Surrogate-model predictions

surrogate DFT (r2SCAN) gives Sn hopping between interstitial positions in zinc blende ZnTe (F-43m, cubic) (4+ charge state) a migration barrier of 1.49 eV. ML-predicted DFT (r2SCAN) predicts that B migration by the vacancy mechanism in HfO2 (Pca21) (polar orthorhombic, on Hf's site, paired with a vacancy of Hf, charge -5) has a migration barrier of 2.35 eV. surrogate DFT (r2SCAN) predicts that O-vacancy-assisted migration of O-site Br in θ-aluminum(III) oxide (C2/m, monoclinic) (3+ charge state) has a migration barrier of 2.39 eV. estimated DFT (r2SCAN) gives B migration by the interstitial mechanism in Y2O3 (Ia-3) (bixbyite, charge +1) a migration barrier of 1.51 eV. ML-predicted DFT (r2SCAN) gives Mn migration by the interstitial mechanism in HfZrO4 (Pc) (ordered ferroelectric, charge +3) a migration barrier of 2.22 eV. estimated DFT (r2SCAN) predicts that Ta migration by the vacancy mechanism in CaF2 (Fm-3m) (fluorite-type, on Ca's site, paired with a vacancy of Ca, charge +1) has a migration barrier of 3.14 eV. ML-estimated DFT (r2SCAN) predicts that O migration by the vacancy mechanism in SiC (P63mc) (4H, on Si's site, paired with a vacancy of Si, charge -2) has a migration barrier of 6.18 eV. surrogate hybrid DFT (HSE06) predicts that Ga hopping between interstitial positions in garnet Y3Al5O12 (Ia-3d, cubic) (1+ charge state) has a migration barrier of 0.67 eV. ML-predicted hybrid DFT (HSE06) predicts that Fe hopping between interstitial positions in rutile germanium(IV) oxide (P42/mnm, tetragonal) (2+ charge state) has a migration barrier of 0.9 eV. surrogate DFT (r2SCAN) predicts that Hf hopping between interstitial positions in zinc blende gallium monoarsenide (F-43m, cubic) (2+ charge state) has a migration barrier of 1.68 eV. ML-predicted hybrid DFT (HSE06) gives S-vacancy-assisted migration of S-site F in zinc blende ZnS (F-43m, cubic) (1+ charge state) a migration barrier of 2.6 eV. estimated hybrid DFT (HSE06) gives Ge-vacancy-assisted migration of Ge-site Pd in diamond-cubic germanium (Fd-3m, cubic) (2- charge state) a migration barrier of 1.03 eV. estimated DFT (r2SCAN) predicts that Ta hopping between interstitial positions in bixbyite scandium sesquioxide (Ia-3, cubic) (2+ charge state) has a migration barrier of 2.27 eV. ML-predicted DFT (r2SCAN) gives C migration by the vacancy mechanism in ZnO (P63mc) (wurtzite, on O's site, paired with a vacancy of O, charge -2) a migration barrier of 2.75 eV. ML-hybrid DFT (HSE06) gives Ta hopping between interstitial positions in ordered crystalline indium gallium zinc oxide (P2/m, monoclinic) (2+ charge state) a migration barrier of 1.19 eV. ML-DFT (r2SCAN) predicts that Cr hopping between interstitial positions in tetragonal zirconium(IV) oxide (P42/nmc, tetragonal) (neutral charge state) has a migration barrier of 1.84 eV.